Estimated by a model fitted to DFT

At the surrogate r2SCAN+rVV10 level, Hf3AlN(001) (Cmcm)/Ir3Si(110) (I4/mcm) shows a separation work of 6.1 J/m².

According to surrogate r2SCAN+rVV10, P4/mbm Ta3B2(100) on R-3m LaCuO2(01-12) (remark: this method failed a lab check: work of separation) has a separation work of 2.4 J/m².